| compound | space group | system | method | remark | result |
|---|---|---|---|---|---|
| Ra2LiIn5Po8Te2 | Cc | - | ML-r²SCAN+rVV10 | - | effective mass of a hole (m*_h) 0.74 m₀ |
| ZrTlAs2IrAu | P-1 | - | ML-r2SCAN meta-GGA | - | bulk modulus 68 GPa |
| Ba2Cu2Ga | Pnma | - | ML-r2SCAN meta-GGA | - | formation enthalpy -0.17 eV/atom |
| ZrC on Ga2AsP(001) | - | - | ML-r2SCAN meta-GGA | - | specific interface energy γ_i 0.26 J/m² |
| Ag2MnGeO4 | Pmn2_1 | - | ML-HSE06 hybrid DFT | - | predicted energy band gap 1.45 eV |
| ZnTe (001)/Ta3Sn interface | - | - | ML-r²SCAN with HSE06 band edges | this method failed a lab check | Schottky barrier to the conduction band 1.38 eV |
| NaTlTe | P4/nmm | - | ML-r²SCAN+rVV10 | - | average electron effective mass 0.30 m₀ |
| HfSiS contact to single-layer Bi2Se3 | - | - | ML-r²SCAN+rVV10 with HSE06 band edges | this method failed a lab check | Schottky barrier to the conduction band -0.56 eV |
| Ag0.5Na0.5SbO3/BaSn0.5Zr0.5O3 interface, (001) orientation, at the in-plane lattice constant of KTaO3 | - | - | an ML model of a dielectric-dependent hybrid+SOC | this method failed a lab check | valence band discontinuity ΔE_v (positive if higher in Na0.5Ag0.5SbO3) 0.97 eV |
| crystalline Ru3Ir on amorphous Al2O3 with 2 O/nm² between them | - | - | ML-r2SCAN meta-GGA | a learned potential made the glass; this method failed a lab check | effective work function 5.21 eV |
| FrIn3S5 | P2_1/c | - | ML-r²SCAN+rVV10 | - | bulk modulus 27.4 GPa |
| Ca8RuIn2 | C2/m | (132)-oriented surface | ML-r2SCAN meta-GGA | - | work function φ 2.88 eV |
| CaAlAgF8 | Iba2 | - | ML-r2SCAN meta-GGA | - | average electron effective mass 6.0 m₀ |
| NaSmO2 | R-3m | - | ML-r²SCAN+rVV10 | - | bulk modulus 89 GPa |
| Rb2Zn2Se2S | C2/m | - | ML-r²SCAN+rVV10 | - | formation enthalpy -1.14 eV/atom |
| barium tetragermanate-type BaSi4O9 | P321 | Al at the Si position (AlSi) | ML-r²SCAN with HSE06 band edges | further charges may be stable | (0/1-) CTL above the VBM 1.62 eV |
| Bi3Fe on amorphous ZrO2 | - | - | ML-r2SCAN meta-GGA | a learned potential made the glass | ideal work of separation with unrelaxed surfaces 0.18 J/m² |
| Y2TeS2 | Immm | - | ML-r²SCAN+rVV10 | - | average electron effective mass 0.51 m₀ |
| ZrSn2O6 | Cmmm | - | ML-r2SCAN meta-GGA | - | formation enthalpy -2.46 eV/atom |
| OsSSe | P21/c | (101) surface | ML-r²SCAN+rVV10 | - | ionization potential (IP) 5.00 eV |
| monoclinic BiO2 (100) on a trigonal CdAs2O6 (10-10) substrate | - | - | ML-r²SCAN+rVV10 | this method failed a lab check | work of separation 0.35 J/m² |
| Zr-Si-In-Sr-O glass (cation ratio Zr:Si:In:Sr = 47:28:17:8) | - | - | ML-r²SCAN+rVV10 | a learned potential made the glass | energy of formation -3.16 eV/atom |
| Cs6Mg9Si3As4P8 | C2 | - | ML-HSE06 hybrid DFT | - | predicted energy band gap 1.97 eV |
| Yb2Co2Hg | Cmmm | (010)-oriented surface | an ML model of the study of adsorption in HSE06 (starting from r²SCAN+rVV10's structures) | - | energy of sulfur adsorption with the Heyd–Scuseria–Ernzerhof (HSE06) functional -2.64 eV |
| SrLiTl2Sb2F12 | P-42_1m | - | ML-GW (G0W0@HSE06) | - | predicted energy band gap 5.00 eV |
| cobalt-hydrogen glass (82 at.% Co and 18 at.% H, mass density 2.372 g cm⁻³) | - | - | ML-r²SCAN+rVV10 | a learned potential made the glass | energy of formation 0.27 eV/atom |
| Pr2ZnTiO6 | P2_1/c | - | ML-r²SCAN+U | - | bulk modulus 172 GPa |
| Li6Bi2N7 | P21/c | - | ML-r2SCAN meta-GGA | - | plasma frequency ω_p 1.88 eV |
| ZrTiSe | P4/nmm | Se–Ti antisite pair, charge: 0 | ML-r2SCAN meta-GGA | - | formation energy of a close antisite pair 3.35 eV |
| amorphous Dy0.6Ga0.4O1.5 on GaN | - | - | ML-r²SCAN with hybrid band edges | a learned potential made the glass; this method failed a lab check; 4f levels left out | ΔE_c (Dy0.6Ga0.4O1.5 minus GaN) 1.05 eV |
| Sc3In3Te4I4 | R3m | - | ML-HSE06 hybrid DFT | - | predicted energy band gap 0.70 eV |
| KSrCaLuTe4 | R3m | neutral Te monovacancy (VTe), at the Te-rich extreme | ML-r²SCAN+rVV10 | - | formation energy 4.40 eV |